Crystal & Symmetry & Method & Imaginary part of the interband dielectric function at 2 eV \\
\hline
AuNiPdSn & P4/nmm & ML-DFT (r2SCAN) & 12.2 \\
AuCuHf$_6$ & Pm$\bar{3}$ & ML-DFT (r2SCAN) & 27.4 \\